Estimates for ideal, clean interfaces

Within ML-predicted r2SCAN+rVV10, ThNi2(0001) on monoclinic molybdenum dioxide (010) is found to have an ideal work of separation of 2.63 J/m2. beryllium(0001) on yttrium fluoride (101) was studied in ML-predicted r2SCAN+rVV10 (remark: this method failed a lab check: work of separation), where its ideal work of separation equals 0.42 J/m2.